According to ML-r2SCAN+U+rVV10, the (110) surface plane of Sr2Ba2O5 (space group No. 33) has a VBM depth below vacuum of 3.28 eV.
At the ML-r2SCAN+U level, the (10-10) surface plane of W7O18(NbO4)2 (space group No. 150) shows a VBM depth below vacuum of 8.27 eV.
At the ML-r²SCAN level, the (100) surface plane of MgNi7Al16O32 (space group No. 8) shows a VBM depth below vacuum of 5.05 eV.
At the ML-r2SCAN+U level, the (110) surface plane of PdCrAsO6 (space group No. 102) shows a VBM depth below vacuum of 7.07 eV.
According to ML-r²SCAN, the (120) surface of Sn2Se3S (space group Pmn21) has a VBM depth below vacuum of 6.07 eV.
According to ML-r²SCAN, the (101) surface of Sn3MnO5 (space group P21) has a VBM depth below vacuum of 4.65 eV.
At the ML-r²SCAN level, the (100) surface plane of YAlS3 (space group No. 62) shows a VBM depth below vacuum of 6.39 eV.
At the ML-r²SCAN level, the (111) surface plane of AlTa3N6 (space group No. 73) shows a VBM depth below vacuum of 5.76 eV.
According to ML-r²SCAN, the (10-1) surface plane of SrS3O9 (space group No. 4) has a VBM depth below vacuum of 7.67 eV.
According to ML-r²SCAN, the (100) surface plane of Sr3Y2Si3O12 (space group No. 230) has a VBM depth below vacuum of 4.99 eV.
According to ML-r²SCAN, the (010) surface plane of GdNbO4 (space group No. 36) has a VBM depth below vacuum of 7.10 eV.
At the ML-r²SCAN level, the (0001) surface of CaRu2O6 (space group P-31m) shows a VBM depth below vacuum of 6.40 eV.
At the ML-r²SCAN level, the (0001) surface plane of CsRb2LuTa2O8 (space group No. 164) shows a VBM depth below vacuum of 5.98 eV.
According to ML-r²SCAN, the (010) surface plane of Na3PS4 (space group No. 62) has a VBM depth below vacuum of 4.95 eV.
At the ML-r²SCAN level, the (111) surface plane of Fe4Hf3O12 (space group No. 2) shows a VBM depth below vacuum of 6.12 eV.
According to ML-r²SCAN, the (010) surface of Ca2AlAsN4 (space group Pmn21) has a VBM depth below vacuum of 2.83 eV.